1. tetragonal Pd6SnNi3Mg2 (I4): ML-DFT (r2SCAN) (remark: without LO-TO splitting) maximum zone-center phonon frequency (no LO-TO splitting) 257 cm⁻¹
2. monoclinic B5H30C18N5O6 (Cm): ML-r2SCANh (remark: without LO-TO splitting) maximum zone-center phonon frequency (no LO-TO splitting) 3406 cm⁻¹
3. triclinic WAl24Ga7N32 (P1): ML-DFT (r2SCAN) (remark: without LO-TO splitting) maximum zone-center phonon frequency (no LO-TO splitting) 847 cm⁻¹
4. monoclinic V2Cl7 (C2/c): ML-r2SCAN+U (remark: without LO-TO splitting) maximum zone-center phonon frequency (no LO-TO splitting) 420 cm⁻¹
5. CsRbGaO4 (Pnma): ML-r2SCAN+U (remark: without LO-TO splitting) maximum zone-center phonon frequency (no LO-TO splitting) 916 cm⁻¹
6. orthorhombic AlSc3Zr2O10 (Cmcm): ML-DFT (r2SCAN) (remark: without LO-TO splitting) maximum zone-center phonon frequency (no LO-TO splitting) 807 cm⁻¹
7. Mg10Sc15Nb6Ga9 (P21/m): ML-DFT (r2SCAN) (remark: without LO-TO splitting) maximum zone-center phonon frequency (no LO-TO splitting) 317 cm⁻¹
8. orthorhombic CdCs2SiTe2Se2 (Fmm2): ML-r2SCANh (remark: without LO-TO splitting) maximum zone-center phonon frequency (no LO-TO splitting) 394 cm⁻¹
9. tetragonal TiCdK2Se4 (I-42m): ML-DFT (r2SCAN) (remark: without LO-TO splitting) maximum zone-center phonon frequency (no LO-TO splitting) 339 cm⁻¹
10. Ca4Ti5Si4O22 (C2/m): ML-DFT (r2SCAN) (remark: without LO-TO splitting) maximum zone-center phonon frequency (no LO-TO splitting) 1083 cm⁻¹
11. monoclinic CrLi3F6 (P2_1/c): ML-r2SCAN+U (remark: without LO-TO splitting) maximum zone-center phonon frequency (no LO-TO splitting) 614 cm⁻¹
12. tetragonal TiGaDySrO6 (P4/nmm): ML-PBE0 (remark: without LO-TO splitting) maximum zone-center phonon frequency (no LO-TO splitting) 808 cm⁻¹
13. monoclinic Nd6CaSr8B2O21 (C2/c): ML-DFT (r2SCAN) (remark: without LO-TO splitting) maximum zone-center phonon frequency (no LO-TO splitting) 1000 cm⁻¹
14. Na3Li2Fe2P4O15 (Pc): ML-r2SCAN+U (remark: without LO-TO splitting) maximum zone-center phonon frequency (no LO-TO splitting) 1187 cm⁻¹
15. trigonal V2CoSrNa2O8 (P-3): ML-r2SCAN+U (remark: without LO-TO splitting) maximum zone-center phonon frequency (no LO-TO splitting) 923 cm⁻¹
16. hexagonal ZnLa5Si3 (P6_3/mcm): ML-DFT (r2SCAN) (remark: without LO-TO splitting) maximum zone-center phonon frequency (no LO-TO splitting) 230 cm⁻¹